These calculated values have been blurred a little, so none is exact

approximate HSE06 predicts that one Ca atom in place of a host Hf atom in the first coordination shell of a single La atom replacing Hf in m-HfO2 has a complex binding energy with E_F at mid-gap of -0.35 eV.
approximate HSE06 predicts that Ge on the Ga sublattice next to Li substituting for Ga in wurtzite GaN has a binding energy when E_F lies at the valence band's top of 0.26 eV.
approximate HSE06 gives a single As atom replacing Ga as a nearest neighbour of Mg substituting for Ga in zinc-blende GaAs a binding energy (positive if they attract) (As_Ga(+2) + Mg_Ga(-1) → As_Ga–Mg_Ga(+1)) of 0.62 eV.
approximate HSE06 predicts that the first-neighbour pair formed by one O atom in an interstitial position and an empty Si lattice site in SiGe, ordered as zinc blende (the real alloy is random) (remark: v_Si–O_i(-2) can rearrange into a lower defect) has a binding energy of the -2 complex of 0.77 eV.
approximate HSE06 predicts that substitutional fluorine on the oxygen sublattice paired with sulfur replacing an oxygen atom in α-quartz SiO2 (remark: F_O–S_O(+1) has rearranged away from the named sites) has a binding energy (positive if they attract) (F_O(+1) + S_O(0) → F_O–S_O(+1)) of 0.06 eV.
approximate HSE06 gives substitutional Al on the Zn sublattice next to Hf on the In site in crystalline InGaZnO4, with Ga and Zn ordered in rows a binding energy (positive if they attract) (between neutral defects) of -0.45 eV.
approximate HSE06 gives one Al atom in place of a host C atom adjacent to S substituting for C in C (Fd-3m) a binding energy (positive if they attract) (Al_C(-1) + S_C(+2) → Al_C–S_C(+1)) of 2.55 eV.
approximate HSE06 gives La substituting for Zr paired with a N_O substitution in HfZrO4 (Pc) (an ordered alloy) (remark: the host may rearrange around La_Zr–N_O(+6); La_Zr–N_O(+6) may not be converged; the host may rearrange around La_Zr(+2); the host may rearrange around N_O(+7); N_O(+7) may not be converged) a binding energy at E_F = the host's own trapped hole's level of 0.86 eV.
approximate HSE06 gives a nearest-neighbor pair of a Li_i interstitial and Zn on the Si site in diamond cubic Si a binding energy of the pair in charge state -1 of 0.81 eV.
approximate HSE06 predicts that the nearest-neighbour pair of the C monovacancy and one P atom in place of a host Si atom in 4H-SiC (P63mc) has a binding energy with pair and constituents neutral of 2.13 eV.
approximate HSE06 gives the Ge_Al-Hf_Al pair in α-Al2O3 a binding energy (positive if they attract) (Ge_Al(-1) + Hf_Al(0) → Ge_Al–Hf_Al(-1)) of 0.94 eV.
approximate HSE06 predicts that Ca on Zr's site next to Ta on Zr's site in monoclinic ZrO2 (remark: the host may rearrange around Ca_Zr(0)) has a binding energy of the neutral pair of 3.77 eV.
approximate HSE06 predicts that Hf substituting for In and an extra F atom between lattice sites side by side in bixbyite In2O3 (Ia-3) (remark: Hf_In–F_i can rearrange into a lower defect; F_i can rearrange into a lower defect) has a binding energy of the pair in charge state +1 of 0.5 eV.
approximate HSE06 predicts that a complex of an As_B substitution and arsenic substituting for boron in cubic BAs (F-43m) has a binding energy for all-neutral constituents of 0.86 eV.
approximate HSE06 predicts that the Be_Ga substitutional defect adjacent to substitutional Hf on the Ga site in β-Ga2O3 has a binding energy (positive if they attract) (Fermi level at the conduction band's bottom) of 0.44 eV.
approximate HSE06 predicts that one Al atom in place of a host Ge atom and the F interstitial side by side in Ge-I has a neutral-state association energy of 1.34 eV.
approximate HSE06 gives a nearest-neighbor pair of a H_i interstitial and Mg replacing an In atom in zinc-blende InP (F-43m) a binding energy (positive if they attract) (between neutral defects) of 1.88 eV.
approximate HSE06 predicts that a nearest-neighbor pair of beryllium on the boron site and substitutional boron on the nitrogen sublattice in hexagonal BN has a binding energy for B_N(-1) + Be_B(-1) → B_N–Be_B(-2) of -1.2 eV.
approximate HSE06 predicts that Hf on Si's site next to O on N's site in β-Si3N4 (P63/m) (remark: the host may rearrange around Hf_Si–O_N(-1); the host may rearrange around O_N(-1)) has a binding energy (positive if they attract) (Hf_Si(0) + O_N(-1) → Hf_Si–O_N(-1)) of 1 eV.
approximate HSE06 gives the first-neighbour pair formed by substitutional N on the S site and the O_S substitutional defect in bulk 2H-MoS2 (remark: N_S–O_S(0) has its parts in two layers) a binding energy of the complex formed via N_S(0) + O_S(0) → N_S–O_S(0) of 0.21 eV.
approximate HSE06 predicts that the Y monovacancy next to a vacant O site in bixbyite Y2O3 has an energy released by the reaction v_O(+2) + v_Y(-3) → v_O–v_Y(-1) of 2.63 eV.
approximate HSE06 gives Zr in place of one La atom next to a missing O atom in hexagonal La2O3 (P-3m1) a stabilization energy of the pair in Zr_La(+1) + v_O(+1) → Zr_La–v_O(+2) of 0.32 eV.
approximate HSE06 gives one Li atom in place of a host Mg atom immediately neighbouring the Al-on-Mg substitution in rock-salt MgO an energy released by the reaction Al_Mg(+1) + Li_Mg(-1) → Al_Mg–Li_Mg(0) of 0.25 eV.
approximate HSE06 gives Cl on the Se sublattice adjacent to Cl substituting for Se in zinc-blende ZnSe a Fermi-level-dependent binding energy at mid-gap of -0.2 eV.